Surrogate-model predictions

Task: estimate the ML-estimated HSE06 result for a nearest-neighbor pair of a Mn atom at an interstitial site and a V_C vacancy in 3C-SiC.
Answer: energy lowering upon pairing, v_C(+1) + Mn_i(0) → v_C–Mn_i(+1) 2.79 eV

Task: estimate the ML-estimated HSE06 result for the Mn_Zn substitutional defect with substitutional Na on the Zn site as its nearest neighbour in wurtzite ZnO (remark: shallow levels aren't counted).
Answer: ε(0/-1) above the valence band maximum 1.57 eV

Task: estimate the ML-HSE06 result for P on O's site next to Sn on Sc's site in cubic Sc2O3 in Ia-3 (remark: shallow levels aren't counted).
Answer: transition level above valence band (+6/+4) 1.75 eV

Task: estimate the ML-estimated HSE06 result for a fluorine atom at an interstitial site next to a potassium interstitial in hexagonal GaN.
Answer: neutral complex dissociation energy 3.39 eV